Machine-learning estimates, not calculations

| crystal | theory | remark | result |
|---|---|---|---|
| fcc Pb(110) deposited on cubic NbO(100) | ML-estimated r2SCAN+rVV10 | - | work of interfacial separation 2.1 J m⁻² |
| marcasite-type CuSe2(010) deposited on rhombohedral InBO3(10-14) | ML-estimated r2SCAN+rVV10 | this method failed a lab check: work of separation | work of interfacial separation 0.58 J m⁻² |
| tetragonal HfSiS(001) deposited on spinel MgIn2S4(100) | ML-estimated r2SCAN+rVV10 | this method failed a lab check: work of separation | work of interfacial separation 0.3 J m⁻² |
| fcc Pd(111) deposited on cubic La(110) | ML-estimated r2SCAN+rVV10 | - | work of interfacial separation 3.93 J m⁻² |
| rhombohedral RbLuSe2(10-14) deposited on orthorhombic Ag2SiO3(001) | ML-estimated r2SCAN+rVV10 | - | work of interfacial separation 1.15 J m⁻² |
| cubic PtAl(111) deposited on trigonal BaMg2P2(0001) | ML-estimated r2SCAN+rVV10 | this method failed a lab check: work of separation | work of interfacial separation 1.94 J m⁻² |
| trigonal SrZn2P2(10-11) deposited on tetragonal AgAlS2(110) | ML-estimated r2SCAN+rVV10 | - | work of interfacial separation 0.53 J m⁻² |
| tetragonal Mo3B2(110) deposited on hexagonal ScB2(10-11) | ML-estimated r2SCAN+rVV10 | - | work of interfacial separation 5.48 J m⁻² |
| fluorite ThO2(111) deposited on triclinic Bi4O7(010) | ML-estimated r2SCAN+rVV10 | - | work of interfacial separation 0.36 J m⁻² |
| orthorhombic ScSi(111) deposited on cubic VN(100) | ML-estimated r2SCAN+rVV10 | - | work of interfacial separation 1.65 J m⁻² |
| trigonal CaCd2Sb2(0001) deposited on δ-UO3(110) | ML-estimated r2SCAN+rVV10 | - | work of interfacial separation 0.56 J m⁻² |
| cubic Mo3Ge(111) deposited on bcc Na(110) | ML-estimated r2SCAN+rVV10 | - | work of interfacial separation 1.46 J m⁻² |
| Fd-3m Ti2C(110) on Fddd InOF(101) | ML-estimated r2SCAN+rVV10 | this method failed a lab check: work of separation | work of interfacial separation 4.13 J m⁻² |
| hexagonal AuSn(10-11) deposited on rhombohedral BaSiF6(11-20) | ML-estimated r2SCAN+rVV10 | this method failed a lab check: work of separation | work of interfacial separation 0.32 J m⁻² |
| rock-salt NdTe(100) deposited on HfO2(010) [Pbca] | ML-estimated r2SCAN+rVV10 | this method failed a lab check: work of separation | work of interfacial separation 1.28 J m⁻² |
| I4/mcm Ta2Si(112) on Fd-3m Pd13Te3(111) | ML-estimated r2SCAN+rVV10 | - | work of interfacial separation 4.76 J m⁻² |
| cubic LaSe(100) deposited on δ-NbN(100) | ML-estimated r2SCAN+rVV10 | - | work of interfacial separation 1.24 J m⁻² |
| Nb2O5(110)–Re(0001) interface | ML-estimated r2SCAN+rVV10 | this method failed a lab check: a work of adhesion's change between two substrates | work of separation (WoS) 1.71 J m⁻² |
| cubic ScNiSb(110) deposited on cubic BaF2(110) | ML-estimated r2SCAN+rVV10 | - | work of interfacial separation 1.03 J m⁻² |
| hexagonal Mo2GaC(0001) deposited on tetragonal Hf2Ge(112) | ML-estimated r2SCAN+rVV10 | - | work of interfacial separation 4.43 J m⁻² |
| tetragonal KN3(001) deposited on pyrite-type PtAs2(100) | ML-estimated r2SCAN+rVV10 | - | work of interfacial separation 0.62 J m⁻² |
| fcc Rh(110) deposited on monoclinic Cu2SnS3(010) | ML-estimated r2SCAN+rVV10 | this method failed a lab check: work of separation | work of interfacial separation 3.08 J m⁻² |
| tetragonal Ta2Si(101) deposited on hexagonal Ta2AlC(0001) | ML-estimated r2SCAN+rVV10 | - | work of interfacial separation 4.8 J m⁻² |
| cubic PbTe(100) deposited on tetragonal CdZnTe2(001) [zincblende (100)] | ML-estimated r2SCAN+rVV10 | - | work of interfacial separation 0.54 J m⁻² |